| compound | symmetry | theory | transverse sound velocity [km/s] |
|---|---|---|---|
| MnMo5O36Y18 | P-1, no. 2 | ML-r²SCAN+U | 3.48 |
| CuP2Sr2 | C2/m, no. 12 | ML-DFT-r2SCAN | 3.02 |
| CaNiSc4 | C2/m, no. 12 | ML-DFT-r2SCAN | 2.79 |
| H6N8Na2O4Tc3 | C2, no. 5 | ML-r²SCAN+rVV10 | 2.44 |
| Cl2IrMg5 | I4/mmm, no. 139 | ML-DFT-r2SCAN | 2.18 |
| Ag2Cr3O8 | P-1, no. 2 | ML-r²SCAN+U | 2.24 |
| AsS2 | C2/m, no. 12 | ML-r²SCAN+rVV10 | 2.04 |
| CuPd3S4 | P42/m, no. 84 | ML-DFT-r2SCAN | 2.21 |
| BaS6Tl | P-1, no. 2 | ML-r²SCAN+rVV10 | 1.58 |
| CoHfIrMg | F-43m, no. 216 | ML-DFT-r2SCAN | 2.44 |
| La10Al3Sb3 | P-62m | ML-DFT-r2SCAN | 2.04 |
| HfInZr | C2, no. 5 | ML-DFT-r2SCAN | 2.18 |
| AsS6Y3 | P21/m, no. 11 | ML-DFT-r2SCAN | 2.66 |
| AgCuZnSiS4 | P-1 | ML-DFT-r2SCAN | 2.55 |
| CuNbRuTa | Pmmm, no. 47 | ML-DFT-r2SCAN | 2.40 |
| CoRu5Al4 | P4/mmm | ML-DFT-r2SCAN | 3.75 |
| AgSnTm | Pmm2, no. 25 | ML-DFT-r2SCAN | 2.13 |
| GeIr3MgPdRh | P-6m2, no. 187 | ML-DFT-r2SCAN | 2.56 |
| CuNi2O3 | P63/mmc, no. 194 | ML-DFT-r2SCAN | 3.02 |
| Ni2Pt8Rh | P-1, no. 2 | ML-DFT-r2SCAN | 2.17 |
| Ba3BiPd2Sr | P42/nmc, no. 137 | ML-r²SCAN+rVV10 | 1.45 |
| Al3Ba14Ca6Pd6Sr2 | C2/c, no. 15 | ML-DFT-r2SCAN | 1.46 |
| CsReF8 (cesium octafluororhenate(VII)) | P4/nmm, no. 129 | ML-DFT-r2SCAN | 1.108 |
| SrCuIn6 | Pmma | ML-DFT-r2SCAN | 1.55 |